Calculated results with some random noise added

Formula, Space group, Case, Method, Remark, Result
3C-SiC, F-43m, Al_Si-B_C complex, approximate HSE06, -, E(0/-1) − E_VBM 1.07 eV
BN, F-43m, S on N's site next to Si on B's site, approximate HSE06, -, transition level above valence band (+1/0) 5.21 eV
rhombohedral LaAlO3, -, calcium atom occupying a lanthanum site next to fluorine substituting for oxygen, approximate HSE06, -, energy of the +1/0 transition above the valence band top 0.08 eV
ferroelectric orthorhombic HfO2, -, Al on Hf's site next to La on Hf's site, approximate HSE06, the host may rearrange around Al_Hf–La_Hf(+1); the host may rearrange around Al_Hf–La_Hf(0), +1/0 ionization level above the VBM 0.57 eV
HfSiO4, I41/amd, F_O-N_O pair, approximate HSE06, -, transition level above valence band (+2/+1) 0.45 eV
wurtzite ZnO, -, one Ag atom in place of a host Zn atom as a nearest neighbour of S substituting for O, approximate HSE06, -, (0/-1) level measured from the valence band maximum 1.3 eV
θ-Al2O3, C2/m, complex of Hf on the Al site and a missing Al atom, approximate HSE06, -, 0/-1 charge-state transition energy above the VBM 1.49 eV
bixbyite In2O3, Ia-3, Zn occupying one In site and Zn occupying one In site on neighbouring sites, approximate HSE06, -, transition level for 0/-2 relative to the VBM 1.86 eV
zinc-blende ZnSe, F-43m, first-neighbour pair formed by Li at a site normally held by Zn and the V_Zn defect, approximate HSE06, Li_Zn–v_Zn can rearrange into a lower defect, thermodynamic charge transition level (-2/-3) from the valence band 1.04 eV
"Hf0.5Zr0.5O2 in hafnia's polar orthorhombic form, with Hf and Zr in alternate (001) planes", -, Zr monovacancy directly beside a vacancy left by a missing O atom, approximate HSE06, -, -3/-4 ionization level above the VBM 5.39 eV
zinc-blende GaAs, F-43m, Si substituting for As next to substitutional Ga on the As site, approximate HSE06, -, +1/0 thermodynamic level (from VBM) 0.24 eV
monoclinic ZrO2, -, substitutional Ge on the Zr sublattice paired with Y at a Zr site, approximate HSE06, -, thermodynamic -1/-3 level above the valence band 4.04 eV
β-Si3N4, P63/m, hafnium on the silicon site, approximate HSE06, -, 0/-1 ionization level above the VBM 4.84 eV
zinc-blende InP, -, P vacancy, approximate HSE06, -, transition level above valence band (+1/-1) 1.18 eV
wurtzite AlN, -, complex of a Be_Al substitution and Mg replacing an Al atom, approximate HSE06, -, location of ε(0/-1) above the valence band edge 0.94 eV
bixbyite Y2O3, -, F atom occupying an O site next to F on the O site, approximate HSE06, -, (-1/-2) level measured from the valence band maximum 5.69 eV